Estimates for ideal, clean interfaces

We ran estimated r2SCAN+rVV10 on Fd-3m SrPd2(111) grown on Pm-3m Pd3Sn(111) and found that its work of interfacial separation is 2.3 J m⁻².
When Fm-3m Fe3Al(111) on Cmcm ScSi(010) is calculated with estimated r2SCAN+rVV10, the work of interfacial separation is 3 J m⁻².
We ran estimated r2SCAN+rVV10 on Pm-3m KZnF3(100) grown on I-42d CuPN2(101) and found that its work of interfacial separation is 1 J m⁻².
When P-3m1 CaI2(0001) grown on R-3m MgAl2Se4(0001) is calculated with estimated r2SCAN+rVV10, the work of interfacial separation is 0.2 J m⁻².
When P-3m1 BaMg2Sb2(0001) on R-3m KYS2(0001) is calculated with estimated r2SCAN+rVV10, the work of interfacial separation is 0.2 J m⁻².
When P63/mmc Ti(0001) grown on Pm-3m ScAl3(111) is calculated with estimated r2SCAN+rVV10, the work of interfacial separation is 3.8 J m⁻².
When Fm-3m ThSe(100) grown on Pnma SrNbO3(010) is calculated with estimated r2SCAN+rVV10, the work of interfacial separation is 2.2 J m⁻².
When P63/mmc MoTe2(0001) grown on 6H SiC(0001)A is calculated with estimated r2SCAN+rVV10, the work of interfacial separation is 0.6 J m⁻².